Surrogate-model predictions

The Cl_As substitutional defect directly beside As occupying one Ga site in cubic GaAs was studied in ML-estimated HSE06, where its binding energy (positive if they attract) (Fermi level at mid-gap) equals 1.07 eV.
Within estimated HSE06, the nearest-neighbour pair of one Ba atom in place of a host Si atom and a single Zr atom replacing Si in β-Si3N4 is found to have a binding energy (positive if they attract) (Ba_Si(-2) + Zr_Si(0) → Ba_Si–Zr_Si(-2)) of 0.44 eV.
Se on O's site next to Ti on In's site in bixbyite In2O3 was studied in ML-HSE06, where its stabilization energy of the pair in Se_O(0) + Ti_In(+1) → Se_O–Ti_In(+1) equals 0.14 eV.
Within surrogate HSE06, the C vacancy with an interstitial Cu atom as its nearest neighbour in 4H-SiC is found to have a binding energy associated with v_C(0) + Cu_i(+1) → v_C–Cu_i(+1) of 2.08 eV.
A single Si interstitial next to a single W atom replacing Si in silicon was studied in ML-HSE06, where its energy lowering upon pairing, W_Si(0) + Si_i(0) → W_Si–Si_i(0) equals 2.48 eV.
Ba on Hf's site next to interstitial Na in monoclinic HfO2 was studied in surrogate HSE06, where its complex binding energy, Ba_Hf(0) + Na_i(+1) → Ba_Hf–Na_i(+1) equals 0.37 eV.
Ag on Ti's site next to Mg on Ti's site in anatase (TiO2) was studied in estimated HSE06, where its binding energy for Ag_Ti(-1) + Mg_Ti(0) → Ag_Ti–Mg_Ti(-1) equals 0.75 eV.
The Ta_Zn-C_i pair in zinc-blende ZnS was studied in ML-predicted HSE06, where its binding energy (Fermi level at the conduction band's bottom) equals 1.16 eV.
Interstitial H beside a Be_Ge substitution in germanium was studied in ML-HSE06, where its binding energy (positive if they attract) (Fermi level at the valence band's top) equals 1.12 eV.
Within ML-predicted HSE06, the nearest-neighbour configuration of one O atom in an interstitial position and La occupying one Hf site in HfZrO4 (Pc) (an ordered alloy) is found to have a binding energy (positive if they attract) (La_Hf(-1) + O_i(-2) → La_Hf–O_i(-3)) of 0.35 eV.